Estimated by a model fitted to DFT

Crystal	Symmetry	System	Theory	Remark	Result
bixbyite In2O3	-	Fe_In-Y_In pair	ML-predicted HSE06	shallow levels aren't counted	ε(0/-1) − E_V 2.49 eV
diamond	-	Ru_C-Mn_i pair	estimated HSE06	shallow levels aren't counted	+2/+1 level relative to the VBM 1.62 eV
wurtzite ZnO	P63mc	complex of Mg replacing a Zn atom and an extra, interstitial Cr atom	surrogate HSE06	shallow levels aren't counted	thermodynamic +3/+2 level above the valence band 0.52 eV
α-Al2O3	-	P occupying one O site with one La atom in place of a host Al atom as its nearest neighbour	ML-predicted HSE06	shallow levels aren't counted	+3/+1 level, VBM-referenced 2.32 eV
β-Si3N4	P63/m	Sn at a Si site beside As on the N site	surrogate HSE06	shallow levels aren't counted	thermodynamic 0/-2 level above the valence band 3.98 eV
Si2N2O	Cmc21	Al_Si-Ta_Si pair	surrogate HSE06	shallow levels aren't counted	0/-1 level, VBM-referenced 5.05 eV
rhombohedral LaAlO3	-	nearest-neighbor pair of Se replacing an O atom and Ga at a La site	ML-estimated HSE06	shallow levels aren't counted	transition level above valence band (+4/+2) 0.87 eV
4H-SiC	P63mc	interstitial Co atom directly beside Cr occupying one Si site	ML-predicted HSE06	shallow levels aren't counted	thermodynamic charge transition level (+2/+1) from the valence band 0.61 eV
β-Ga2O3	-	single Ag atom replacing Ga as a nearest neighbour of one Fe atom in place of a host Ga atom	ML-HSE06	shallow levels aren't counted	ε(-1/-2) referenced to the valence band edge 2.11 eV
monoclinic HfO2	P21/c	nearest-neighbour pair of an extra Fe atom between lattice sites and interstitial H	ML-estimated HSE06	shallow levels aren't counted	transition level above valence band (+4/+3) 1.55 eV
α-quartz SiO2	-	S substituting for O next to a Zn atom occupying a Si site	ML-HSE06	shallow levels aren't counted	thermodynamic +2/+1 level above the valence band 1.7 eV
SiGe, ordered as zinc blende (the real alloy is random)	-	nearest-neighbour pair of the Pt_Ge substitutional defect and Ag at a site normally held by Ge	surrogate HSE06	shallow levels aren't counted	ε(+1/0) referenced to the valence band edge 0.11 eV
rock-salt MgO	-	La in place of one Mg atom paired with N replacing an O atom	surrogate HSE06	shallow levels aren't counted	(+2/+1) level measured from the valence band maximum 0.62 eV
silicon	-	complex of a P_Si substitution and a Cu atom at an interstitial site	estimated HSE06	shallow levels aren't counted	energy of the +1/0 transition above the valence band top 0.74 eV
monoclinic ZrO2	-	Be at a site normally held by Zr immediately neighbouring Al at a site normally held by Zr	surrogate HSE06	shallow levels aren't counted	E(0/-1) − E_VBM 1.28 eV